Surrogate-model predictions

Task: estimate the surrogate HSE06 result for boron substituting for carbon paired with vanadium substituting for carbon in 4H-SiC.
Answer: association energy for B_C[−] + vanadium_C[0] ⇌ (B_C–vanadium_C)[−] (positive means attraction) 0.27 eV

Q: What does ML-HSE06 give for an As atom occupying a Ga site next to an O interstitial in monoclinic Ga2O3 (remark: shallow levels aren't counted)?
A: The E(+2/0) − E_VBM is 2.07 eV.

Q: What does ML-predicted HSE06 give for a Ni interstitial beside Be in place of one Hf atom in polar orthorhombic HfO2 (remark: shallow levels aren't counted)?
A: The ε(-2/-4) above the valence band maximum is 5.81 eV.

Q: What does estimated HSE06 give for a complex of one Li atom in an interstitial position and Si substituting for N at nearest-neighbour separation in wurtzite GaN (remark: shallow levels aren't counted)?
A: The transition level above valence band (+1/0) is 1.02 eV.